Please note that all values here are machine-learned estimates of the indicated method's results, not actual calculations or measurements. Some random noise has been added.

[ML-r2SCAN] The relaxed adhesion energy (work per area to split the interface, minimized over which surface keeps the impurity) for Ta-terminated tungsten carbide-type TaN(0001) covered first with 5.2 atoms of C per square nanometre and then with Nb(110) (remark: not checked against measurements) is 6.1 J/m2.
Our ML-r2SCAN estimate of the work of adhesion (energy per area to part the interface into relaxed surfaces, leaving the impurity where the energy is lower) for a film of Cr(110) on LiTaO<sub>3</sub>(10-10) with 2.1 atoms/nm² of C at the interface (remark: not checked against measurements) is about 1.14 J/m2.
For the In(101)/NbB(010) stack with 2.6 atoms of O per square nanometre between the layers (remark: not checked against measurements), the work of separation (relaxed separated slabs minus the joined interface, per unit area, with the impurity on its preferred side) at the ML-r2SCAN level of theory is about 2.1 J/m2.
The table lists the ML-r2SCAN+rVV10 relaxed work of separation for Al(111)/HfC(110) with P at a coverage of 2/3 ML between film and substrate (remark: this method has passed no lab check, and failed one on pairs that react) as about 1.34 J/m2.
Property: relaxed separation work; system: an overlayer of Cu(001) on W<sub>5</sub>Si<sub>3</sub>(101) with 11.6 atoms/nm² of N at the buried interface (remark: not checked against measurements); ML-r2SCAN value: 1.47 J/m2.
We report the ML-r2SCAN relaxed adhesion energy (work per area to split the interface, minimized over which surface keeps the impurity) for Au(001) on IrO<sub>2</sub>(110) with an amount of N equivalent to 1/4 ML trapped beneath the film (remark: not checked against measurements) as 0.8 J/m2.
Next is a layer of Ca(001) on a substrate of B-terminated ZrB<sub>2</sub>(0001) with 2.9 atoms/nm² of C sandwiched between them (remark: not checked against measurements), where ML-r2SCAN puts the relaxed work of adhesion at about 2.6 J/m2.
